| Formula | Symmetry | Case | Theory | Remark | Result |
|---|---|---|---|---|---|
| AlIn/amorphous HfO2 interface | - | - | ML-DFT (r2SCAN) | a learned potential made the glass; this method failed a lab check | effective work function of the metal on the dielectric 3.60 eV |
| CaCr2Al20 | No. 227 | - | ML-DFT (r2SCAN) | - | bulk modulus 90 GPa |
| Fe4Al3Pd(103) surface | No. 139 | - | ML-DFT (r2SCAN) | - | surface formation energy 1.90 J/m^2 |
| SrLaAl5Cu5Si2(100) surface | No. 11 | - | ML-DFT (r2SCAN) | - | r²SCAN adsorption energy of H2O -0.84 eV |
| chromium (Cr) | No. 229 | dilute limit of Ru doping | ML-DFT (r2SCAN) | - | dissolution energy from the elemental solute 0.41 eV |
| film of ReB2 on SiGe(001) | - | - | ML-r2SCAN with HSE06 band edges | this method failed a lab check | φBn 0.66 eV |
| amorphous Ni oxynitride with 54% N | - | - | ML-r2SCAN+rVV10 | a learned potential made the glass | formation energy -0.23 eV per atom |
| PdCu2Au3In3 | No. 189 | - | ML-DFT (r2SCAN) | - | shear modulus μ 26.7 GPa |
| TiN(001)/tugarinovite-structured WO2(111) | - | - | ML-r2SCAN+rVV10 | this method failed a lab check | work of separation W_sep 1.72 J/m^2 |
| InCu3Bi3Te7S4 | No. 22 | - | ML-hybrid DFT (HSE06) | - | estimated E_gap 0.00 eV |
| Im-3m Ta(110) on Pnnm InS(010) | - | - | ML-r2SCAN+rVV10 with HSE06 band edges | this method failed a lab check | φBn 0.71 eV |
| MgTi2CoO5 | No. 13 | - | ML-hybrid DFT (HSE06) | - | high-frequency dielectric constant 5.14 |